Compound, Space group, System, Functional, γ_surf [J/m²]
Zr6Mn3Tl3S6O5, I4/mmm, (112) surface, ML-r²SCAN, 0.74